Neural-network predictions for possibly hypothetical materials (not simulated directly).

La2BiTe [I41/amd], neutral La vacancy, La-rich | ML-r²SCAN+rVV10 | defect formation enthalpy ΔHf 2.66 eV
trigonal Sr2Mg3SeF8 [No. 164] | ML-DFT-HSE06 | predicted E_gap 4.16 eV
rhombohedral RbAsS2 [No. 148] | ML-DFT-HSE06 | predicted E_gap 2.89 eV
triclinic GeY2O5 [No. 1] | ML-r²SCAN+rVV10 | predicted E_gap 4.09 eV
MgZnSn2As4 [I-4], neutral Zn vacancy, Zn-rich | ML-DFT-r2SCAN | defect formation enthalpy ΔHf 2.66 eV
triclinic AuRu(SO4)2 [No. 2] | ML-DFT-r2SCAN | average electron effective mass 15.9 m_0
cubic CsAu(100) on a cubic LaAlO3(110) substrate | ML-r²SCAN+rVV10 with HSE06 band edges | VBO (CsAu − LaAlO3) 1.99 eV
BaTi0.25Zr0.75O3/LaY0.5Ga0.5O3 heterojunction on a (001) PbSnO3 substrate | an ML model of a dielectric-dependent hybrid with spin–orbit coupling (remark: this method failed a lab check) | CBO (LaGa0.5Y0.5O3 − BaZr0.75Ti0.25O3) 2.50 eV